Immm V3B4(001) on P212121 BeO2H2(001) was studied in ML-r2SCAN+rVV10 (remark: this method failed a lab check), where its work of separation per unit area equals 1.5 J/m2.

Fm-3m Ag(100) on R-3m LiCoO2(10-14) was studied in ML-r2SCAN+rVV10 (remark: this method failed a lab check), where its work of separation per unit area equals 1.1 J/m2.

R-3m RbLuO2(0001) on I4/mcm TiSb2(110) was studied in ML-r2SCAN+rVV10 (remark: this method failed a lab check), where its work of separation per unit area equals 0.4 J/m2.

Fm-3m NaF(100) on Fm-3m CdF2(111) was studied in ML-r2SCAN+rVV10 (remark: this method failed a lab check), where its work of separation per unit area equals 0.5 J/m2.

Pmmn Ag3Sn(100) on P4/mmm FePt(101) was studied in ML-r2SCAN+rVV10 (remark: this method failed a lab check), where its work of separation per unit area equals 2.6 J/m2.

Within ML-r2SCAN+rVV10, Fm-3m Li2S(111) on I4/mmm Ba2ZrO4(001) (remark: this method failed a lab check) is found to have a work of separation per unit area of 0.8 J/m2.

Within ML-r2SCAN+rVV10, Fm-3m PbF2(110) on Pbcn Mo2C(101) (remark: this method failed a lab check) is found to have a work of separation per unit area of 1.6 J/m2.

Pm-3m TiRe(110) on P4/nmm LaSF(001) was studied in ML-r2SCAN+rVV10 (remark: this method failed a lab check), where its work of separation per unit area equals 2.2 J/m2.

Within ML-r2SCAN+rVV10, Fd-3m Ge(100) on P212121 As2O5(100) (remark: this method failed a lab check) is found to have a work of separation per unit area of 2.0 J/m2.

Within ML-r2SCAN+rVV10, Pca21 PtGeSe(010) on F-43m ZnTe(100), fit 2 (remark: this method failed a lab check) is found to have a work of separation per unit area of 0.6 J/m2.

Cmcm TlI(111) on F-43m AlP(111)A was studied in ML-r2SCAN+rVV10 (remark: this method failed a lab check), where its work of separation per unit area equals 0.8 J/m2.

P-3m1 BaMg2As2(10-11) on Fd-3m Ge(110) was studied in ML-r2SCAN+rVV10 (remark: this method failed a lab check), where its work of separation per unit area equals 0.7 J/m2.